Neural-network predictions

* monoclinic Rb$_{6}$AlWN$_{5}$ [P2$_{1}$/c, no. 14]: ML-r2SCAN total infrared intensity 7155 km/mol
* K4MgPa2F16 [R-3c]: ML-r2SCAN total infrared intensity 5701 km/mol
* monoclinic Ta$_{6}$Ir$_{2}$Pt$_{5}$Sn$_{7}$ [C2, no. 5]: ML-r²SCAN+rVV10 and r²SCAN total infrared intensity 2680 km/mol
* trigonal CaMoAlF$_{6}$ [P312, no. 149]: ML-r2SCAN total infrared intensity 2856 km/mol
* Mn2GeO4 [R-3m]: ML-r²SCAN+U and PBEsol+U total infrared intensity 4378 km/mol
* SrNb2O6 [Pbam]: ML-r2SCAN total infrared intensity 15657 km/mol
* triclinic Y$_{4}$Zr$_{3}$O$_{12}$ [P1, no. 1]: ML-r²SCAN and HSE06 total infrared intensity 20020 km/mol
* orthorhombic K$_{2}$ZnSiSe$_{4}$ [Fddd, no. 70]: ML-r²SCAN+rVV10 and r²SCAN total infrared intensity 1378 km/mol
* Ca4Ge2SeO10 [P-1]: ML-r2SCAN total infrared intensity 11650 km/mol
* tetragonal SiB$_{2}$O$_{5}$ [I4/mmm, no. 139]: ML-r2SCAN total infrared intensity 7719 km/mol
* BeCdSn2As4 [I-42m]: ML-r²SCAN+rVV10 and r²SCAN total infrared intensity 1577 km/mol
* hexagonal BaHfZr$_{3}$O$_{9}$ [P$\bar{6}$c2, no. 188]: ML-r2SCAN total infrared intensity 15349 km/mol
* monoclinic BaCuFeO$_{3}$ [Cm, no. 8]: ML-r²SCAN+U and HSE06 total infrared intensity 3293 km/mol
* rhombohedral CsSrCa$_{2}$LuV$_{2}$O$_{10}$ [R$\bar{3}$, no. 148]: ML-r2SCAN total infrared intensity 12084 km/mol
* cubic GdSc$_{3}$O$_{6}$ [Ia$\bar{3}$, no. 206]: ML-r2SCAN total infrared intensity 10524 km/mol
* tetragonal Tl$_{3}$Mn$_{2}$Cl$_{7}$ [I4/mmm, no. 139]: ML-r²SCAN+U+rVV10 and HSE06 total infrared intensity 2307 km/mol
* monoclinic MnAl$_{4}$O$_{7}$ [C2/c, no. 15]: ML-r2SCAN total infrared intensity 7944 km/mol
* monoclinic CaV$_{3}$O$_{8}$ [C2/m, no. 12]: ML-PBEsol+U total infrared intensity 16681 km/mol
* orthorhombic NaP$_{4}$N$_{7}$ [Pnma, no. 62]: ML-r2SCAN total infrared intensity 17774 km/mol
* rhombohedral Ba$_{3}$Y$_{4}$O$_{9}$ [R32, no. 155]: ML-r2SCAN total infrared intensity 13357 km/mol
* KLaSiO4 [P21/c]: ML-r2SCAN total infrared intensity 4755 km/mol
* K2La2Zr3O10 [I4/mmm]: ML-r2SCAN total infrared intensity 17268 km/mol
* GeH2AuF4 [I212121]: ML-r²SCAN and HSE06 total infrared intensity 4184 km/mol
* trigonal YNb$_{4}$Cu$_{3}$Au$_{2}$Se$_{2}$S$_{8}$ [P$\bar{3}$m1, no. 164]: ML-r2SCAN total infrared intensity 2217 km/mol